A fitted model's guesses for materials that may not exist (not calculations)

We ran ML-r2SCAN on Pt<sub>3</sub>Sn on top of a-HfO<sub>2</sub> (remark: a learned potential made the glass; this method failed a lab check) and found that its effective workfunction Φ<sub>eff</sub> is 4.8 eV.

When Au<sub>3</sub>Sr on top of a-ZrO<sub>2</sub>, with 2 interfacial O atoms per nm² is calculated with ML-r2SCAN (remark: a learned potential made the glass; this method failed a lab check), the effective workfunction Φ<sub>eff</sub> is 4.2 eV.

We ran ML-r2SCAN on crystalline Pt<sub>3</sub>MoN<sub>4</sub> on top of a-HfSiO<sub>4</sub> (remark: a learned potential made the glass; this method failed a lab check) and found that its effective workfunction Φ<sub>eff</sub> is 4.9 eV.

When Tl<sub>3</sub>In on top of a-ZrO<sub>2</sub> is calculated with ML-r2SCAN (remark: a learned potential made the glass; this method failed a lab check), the effective workfunction Φ<sub>eff</sub> is 3.9 eV.

When InIr on amorphous Al2O3 is calculated with ML-r2SCAN (remark: a learned potential made the glass; this method failed a lab check), the effective workfunction Φ<sub>eff</sub> is 4.2 eV.

We ran ML-r2SCAN on MoNi on top of a-HfSiO<sub>4</sub> (remark: a learned potential made the glass; this method failed a lab check) and found that its effective workfunction Φ<sub>eff</sub> is 4.4 eV.

When largely disordered Sc3Ir on amorphous ZrO2 with 7 O/nm² between them is calculated with ML-r2SCAN (remark: a learned potential made the glass; this method failed a lab check), the effective workfunction Φ<sub>eff</sub> is 3.5 eV.

When Au<sub>3</sub>Al on top of a-Al<sub>2</sub>O<sub>3</sub>, with 7 interfacial O atoms per nm² is calculated with ML-r2SCAN (remark: a learned potential made the glass; this method failed a lab check), the effective workfunction Φ<sub>eff</sub> is 5.5 eV.

We ran ML-r2SCAN on crystalline HfTiC<sub>2</sub> on top of a-HfSiO<sub>4</sub> (remark: a learned potential made the glass; this method failed a lab check) and found that its effective workfunction Φ<sub>eff</sub> is 4.9 eV.

When AuNb on top of a-HfO<sub>2</sub>, with 2 interfacial O atoms per nm² is calculated with ML-r2SCAN (remark: a learned potential made the glass; this method failed a lab check), the effective workfunction Φ<sub>eff</sub> is 4.3 eV.

When In<sub>3</sub>Hf on top of a-SiO<sub>2</sub> is calculated with ML-r2SCAN (remark: a learned potential made the glass; this method failed a lab check), the effective workfunction Φ<sub>eff</sub> is 4.2 eV.

We ran ML-r2SCAN on crystalline NbRu on top of a-HfSiO<sub>4</sub>, with 4.5 interfacial O atoms per nm² (remark: a learned potential made the glass; this method failed a lab check) and found that its effective workfunction Φ<sub>eff</sub> is 4.7 eV.

We ran ML-r2SCAN on Hf3Mo on amorphous HfO2 with 2 O/nm² between them (remark: a learned potential made the glass; this method failed a lab check) and found that its effective workfunction Φ<sub>eff</sub> is 3.5 eV.

When crystalline AlNbN<sub>2</sub> on top of a-Al<sub>2</sub>O<sub>3</sub>, with 7 interfacial O atoms per nm² is calculated with ML-r2SCAN (remark: a learned potential made the glass; this method failed a lab check), the effective workfunction Φ<sub>eff</sub> is 5.1 eV.

We ran ML-r2SCAN on crystalline OsRu on top of a-ZrO<sub>2</sub> (remark: a learned potential made the glass; this method failed a lab check) and found that its effective workfunction Φ<sub>eff</sub> is 4.6 eV.

When crystalline Au<sub>3</sub>Hf on top of a-HfO<sub>2</sub> is calculated with ML-r2SCAN (remark: a learned potential made the glass; this method failed a lab check), the effective workfunction Φ<sub>eff</sub> is 4.0 eV.